At the ML-r2SCAN+rVV10 level, La0.48Al0.46B0.06O0.77N0.49 glass (remark: a learned potential made the glass) shows a mass density ρm of 4.98 g/cm3.